Crystal; Symmetry; Theory; Electronic contribution to the dielectric constant
tetragonal ZnBeS2; P41212, #92; ML-DFT-r2SCAN; 5.09